Compound; Symmetry; Case; Method; Remark; Result
a-Ga₂₁Ge₄₀S₃₂Si₇; -; -; an ML model of a learned potential; -; density (d) 3.95 g/cc
a-Sr₀.₇₈Al₀.₂₂OxNy (N/(N+O) = 0.44); -; -; ML-r²SCAN; a learned potential made the glass; total dielectric constant (electronic + ionic) 15.2
a-Zr₀.₅₁B₀.₄₉OxNy (N/(N+O) = 0.4); -; -; ML-r2SCAN+rVV10; a learned potential made the glass; modulus of elasticity 120 GPa
TiIr on In2AsP(110); -; -; ML-r²SCAN; -; interface energy E_int 0.57 J/m^2
bcc Co; -; dilute W dopant; ML-r²SCAN; -; solution enthalpy referenced to the pure solute element 0.51 eV
Ba₄Ru₄O₁₁; Pm, No. 6; neutral missing oxygen atom (VO), O-rich; ML-r²SCAN; -; ΔEf 3.16 eV
a-Hf₀.₇₅B₀.₂₅OxNy (N/(N+O) = 0.26); -; -; ML-r2SCAN+rVV10; a learned potential made the glass; energy of formation ΔEf -2.92 eV/atom
Ca₂MnMoO₆; P2₁/c, No. 14; at 300 K; ML-r2SCAN+U; -; lattice thermal conductivity without isotope scattering 3.6 W/(m·K)
Ca₃Nb₄Pd₄; I4̄3m, No. 217; -; ML-r²SCAN; -; intraband plasma frequency 2.30 eV
LaAgAsP; P2₁/m, No. 11; -; ML-HSE06; -; estimated bandgap energy 0.00 eV
CsTbSe2; R-3m; -; ML-r2SCAN+rVV10; -; average electron effective mass 0.47 mₑ
molybdite-type MoO₃(100)/TiN(001) interface; -; -; ML-r2SCAN+rVV10 with HSE06 band edges; -; Schottky barrier Φn 0.37 eV
Au in Al at 800 K; -; -; ML-r²SCAN; -; grain-boundary segregation free energy ΔG_seg -0.43 eV
BeAlVO₄; Pnma, No. 62; -; ML-r²SCAN; -; estimated bandgap energy 0.65 eV
amorphous Ti56Si26Ta18 oxide; -; -; ML-r²SCAN; a learned potential made the glass; total dielectric constant (electronic + ionic) 15.7
KV(HSO₄)(SO₄); C2, No. 5; -; ML-r2SCAN+U; -; heat of formation -1.85 eV/atom